Estimates for ideal, clean interfaces

Calculations on hexagonal Nb2AlC(0001) grown on tetragonal CuAl2(211) with estimated r2SCAN+rVV10 yield a work of separation (WoS) of 4.01 J/m^2.

With estimated r2SCAN+rVV10, we obtain for α-BiNbO4(010) grown on perovskite KMgH3(110) a work of separation (WoS) of 0.72 J/m^2.

With estimated r2SCAN+rVV10, we obtain for trigonal CaMg2As2(0001) grown on trigonal MgI2(0001) a work of separation (WoS) of 0.3 J/m^2.

Calculations on hexagonal VB2(10-11) grown on 6H SiC(10-10) with estimated r2SCAN+rVV10 (remark: this method failed a lab check: work of separation) yield a work of separation (WoS) of 3 J/m^2.

With estimated r2SCAN+rVV10, we obtain for Pm-3m HoRh(110) on P3121 GaPO4(0001) (remark: this method failed a lab check: work of separation) a work of separation (WoS) of 2.86 J/m^2.

Calculations on orthorhombic Pt2Ge3(201) grown on hexagonal Ti3Se4(10-10) with estimated r2SCAN+rVV10 yield a work of separation (WoS) of 1.7 J/m^2.

Calculations on trigonal TiSe2(0001) grown on SiC(110) [F-43m] with estimated r2SCAN+rVV10 (remark: this method failed a lab check: work of separation) yield a work of separation (WoS) of 0.46 J/m^2.

Calculations on tetragonal Mo5Ge3(110) grown on orthorhombic CoB(110) with estimated r2SCAN+rVV10 yield a work of separation (WoS) of 4.29 J/m^2.

With estimated r2SCAN+rVV10, we obtain for cubic AlAs(100) grown on orthorhombic InGaN2(010) [wurtzite (10-10)] a work of separation (WoS) of 2.34 J/m^2.

With estimated r2SCAN+rVV10, we obtain for cubic V3Ge(110) grown on hexagonal Ta2GaC(0001) a work of separation (WoS) of 5.02 J/m^2.

With estimated r2SCAN+rVV10, we obtain for R-3c AlF3(0001) on Fm-3m Rb2S(111) a work of separation (WoS) of 0.38 J/m^2.

With estimated r2SCAN+rVV10, we obtain for α2-Ti3Al(20-21) grown on L12 NbRh3(100) a work of separation (WoS) of 5.9 J/m^2.

With estimated r2SCAN+rVV10, we obtain for Fm-3m Rb2S(110) on F-43m GaN(110) a work of separation (WoS) of 0.89 J/m^2.

Calculations on cubic LaRh2(111) grown on cubic LuMg(111) with estimated r2SCAN+rVV10 yield a work of separation (WoS) of 3.5 J/m^2.

Calculations on Fm-3m Ba2MgWO6(100) on P-4m2 Ga2AsP(001) [zincblende (100)] with estimated r2SCAN+rVV10 yield a work of separation (WoS) of 1.56 J/m^2.

With estimated r2SCAN+rVV10, we obtain for CsCl-type NdCd(100) grown on WC-type MoP(10-10) a work of separation (WoS) of 2.64 J/m^2.

With estimated r2SCAN+rVV10, we obtain for fcc Ni(100) grown on monoclinic Nb6C5(11-1) a work of separation (WoS) of 3.58 J/m^2.

Calculations on Pm-3m ThTe(111) on I4/mmm WSi2(110) with estimated r2SCAN+rVV10 yield a work of separation (WoS) of 2.73 J/m^2.

Calculations on Pm-3m HoTl(100) on Fm-3m GeTe(100) with estimated r2SCAN+rVV10 (remark: this method failed a lab check: work of separation) yield a work of separation (WoS) of 2.09 J/m^2.

Calculations on Pnnm InS(100) on I-42d MgSiAs2(101) with estimated r2SCAN+rVV10 yield a work of separation (WoS) of 0.79 J/m^2.

With estimated r2SCAN+rVV10, we obtain for AuCu3-type TmIn3(111) grown on orthorhombic Zr2Se(010) a work of separation (WoS) of 2.07 J/m^2.

Calculations on AlB2-type ThNi2(0001) grown on monoclinic TaSb2(001) with estimated r2SCAN+rVV10 yield a work of separation (WoS) of 3.82 J/m^2.

With estimated r2SCAN+rVV10, we obtain for monoclinic Ni3Sn4(001) grown on cubic LaMg2(100) a work of separation (WoS) of 2.11 J/m^2.

With estimated r2SCAN+rVV10, we obtain for a film of Pb(001) on PtSi(011) (MnP type) (remark: this method has passed no lab check, and failed one on pairs that react) an interfacial cleavage energy of 1.35 J/m^2.